Surrogate-model predictions

crystal  functional  work of separation (WoS) [J/m2]
film of WS2(0001) [P63/mmc] on ScF3(110) [Pm-3m]  ML-estimated r2SCAN+rVV10  0.2